# Estimates from a network trained on simulations for materials that may not exist (not first-principles results)

With ML-r2SCAN+rVV10, we obtain for B1 Sb1 Sn2 (I4/mmm, #139) a −ε<sub>1</sub>/ε<sub>2</sub> at 633 nm of 0.39.

With ML-r²SCAN, we obtain for InTaN2 (P63/mmc) a −ε<sub>1</sub>/ε<sub>2</sub> at 633 nm of 0.04.

Calculations on Ta2VRh (P4/mmm) with ML-r²SCAN yield a −ε<sub>1</sub>/ε<sub>2</sub> at 633 nm of 0.21.

With ML-r²SCAN, we obtain for YCoMn2 (P4mm) a −ε<sub>1</sub>/ε<sub>2</sub> at 633 nm of 0.04.

Calculations on Ag2 Ge14 Pd1 V2 (C2/m, #12) with ML-r²SCAN yield a −ε<sub>1</sub>/ε<sub>2</sub> at 633 nm of 0.00.

With ML-r²SCAN, we obtain for Mn4 O1 Sc1 Sn2 (Fmmm, #69) a −ε<sub>1</sub>/ε<sub>2</sub> at 633 nm of 0.05.

Calculations on Ag15 Mg16 Ru4 Zn5 (I4/mmm, #139) with ML-r²SCAN yield a −ε<sub>1</sub>/ε<sub>2</sub> at 633 nm of 0.55.

With ML-r²SCAN, we obtain for Ni5AuTe8 (F-43m) a −ε<sub>1</sub>/ε<sub>2</sub> at 633 nm of 0.32.

Calculations on Al3 Nb12 Rh1 (Pmmm, #47) with ML-r²SCAN yield a −ε<sub>1</sub>/ε<sub>2</sub> at 633 nm of 0.25.

Calculations on Bi2 La1 Zn6 (P4/mmm, #123) with ML-r²SCAN yield a −ε<sub>1</sub>/ε<sub>2</sub> at 633 nm of 0.34.

With ML-r²SCAN, we obtain for InGa4CoCu6P2 (F-43m) a −ε<sub>1</sub>/ε<sub>2</sub> at 633 nm of 0.18.

With ML-r²SCAN, we obtain for Ge1 Mo8 (I4/mmm, #139) a −ε<sub>1</sub>/ε<sub>2</sub> at 633 nm of 0.04.

Calculations on Ag3 La1 Zn3 (P6<sub>3</sub>/m, #176) with ML-r²SCAN yield a −ε<sub>1</sub>/ε<sub>2</sub> at 633 nm of 0.59.

With ML-r²SCAN, we obtain for Au1 Si8 Y4 (Pmm2, #25) a −ε<sub>1</sub>/ε<sub>2</sub> at 633 nm of 0.05.

With ML-r²SCAN, we obtain for Ag1 Ga4 Zn5 (C2/m, #12) a −ε<sub>1</sub>/ε<sub>2</sub> at 633 nm of 1.20.

With ML-r²SCAN, we obtain for Ag1 Pd2 Zr2 (C2/c, #15) a −ε<sub>1</sub>/ε<sub>2</sub> at 633 nm of 0.07.